Estimates, from a fitted model

compound | ML-estimated shear sound velocity [km s⁻¹]
Cr2Cd8Si2Se12S3: 1.85